Estimated by a model fitted to DFT

ML-predicted HSE06 gives the (Si(O)–Cd(Hf)) defect complex in HfO2 (Pca21) (remark: shallow levels aren't counted) a (2−/3−) charge transition level above the VBM of 3.88 eV.